Learned estimates of DFT results.

We ran ML-r2SCAN on a (001)-oriented tetragonal lanthanum oxychloride surface in P4/nmm (from the bulk band edges) and found that its IP is 7.5 eV.

We ran ML-HSE06 on a (110)-oriented monoclinic Ba3C2S6 surface in C2/c (from the bulk band edges) and found that its IP is 5.6 eV.